Ge₃SeS₂ (P2₁/m, monoclinic)
functional: ML-r2SCAN+rVV10
hole mass: 0.50 m_e